Properties predicted by machine learning for known or invented materials (not first-principles results):

We ran ML-r2SCAN+rVV10 with HSE06 band edges on rhombohedral RbLuS₂(101̄4) on cubic BaSnO₃(100) and found that its VBO (RbLuS₂ relative to BaSnO₃) is 2.00 eV.
When the (10-1) surface of KUVO6 in P21/c (from the bulk band edges) is calculated with ML-DFT (r2SCAN), the ionization potential is 7.09 eV.
We ran ML-r2SCAN+rVV10 on the cubic PbS(110)/tetragonal MgF₂(100) interface, fit 2 (remark: this method failed a lab check) and found that its ideal work of separation (W_sep) is 0.31 J/m^2.
We ran ML-DFT (r2SCAN) on Cr3Co3Re3Mo2Ir3 in Imm2 and found that its E_f is -0.06 eV per atom.